| Formula | Method | Interface energy per unit area [J/m²] |
|---|---|---|
| Ge(110)–TiRu interface | ML-r2SCAN meta-GGA | 1.03 |
| InAlP2(110)–HfSi interface | ML-r2SCAN meta-GGA | 0.80 |
| ZnTe(110)–YPd3 interface | ML-r2SCAN meta-GGA | 0.23 |
| Ca on InGaP2(110) | ML-r2SCAN meta-GGA | -2.99 |
| CdSe(10-10)–Mo interface | ML-r2SCAN meta-GGA | 1.28 |
| AlGaSb2(110)–YC2 interface | ML-r2SCAN meta-GGA | -0.03 |
| c-BN(001)–ErPt2 interface | ML-r2SCAN meta-GGA | 3.31 |
| Ge(100)–AuIn2 interface | ML-r2SCAN meta-GGA | 0.75 |
| Ti3Au on InGaP2(110) | ML-r2SCAN meta-GGA | -0.39 |
| Ni3Sb on Ga2AsSb(001) | ML-r2SCAN meta-GGA | 0.55 |
| CdZnTe2(001)–HfRh3 interface | ML-r2SCAN meta-GGA | 0.66 |
| InP(100)–Ir2Si interface | ML-r2SCAN meta-GGA | 0.77 |
| 4H-SiC(0001)–NbIr3 interface | ML-r2SCAN meta-GGA | 1.28 |
| SiGe(100)–NbNi3 interface | ML-r2SCAN meta-GGA | 0.34 |
| BeTe(001)–NbGa3 interface | ML-r2SCAN meta-GGA | 1.09 |
| HfSi on InGaP2(001) | ML-r2SCAN meta-GGA | 0.52 |
| Ga2AsP(110)–Nb5Si3 interface | ML-r2SCAN meta-GGA | 1.18 |
| Si(111)–Pt3Sn interface | ML-r2SCAN meta-GGA | -1.22 |
| SiGe(100)–Ti2Pd3 interface | ML-r2SCAN meta-GGA | 0.12 |
| ZnSe(001)–Ru2Si interface | ML-r2SCAN meta-GGA | 1.41 |
| GaSb(110)–TiCu interface | ML-r2SCAN meta-GGA | 0.16 |
| SiGe(110)–MoIr interface | ML-r2SCAN meta-GGA | 0.47 |
| Ge(110)–Ti2AlC interface | ML-r2SCAN meta-GGA | -0.22 |
| RhTe on c-BN(001) | ML-r2SCAN meta-GGA | 4.50 |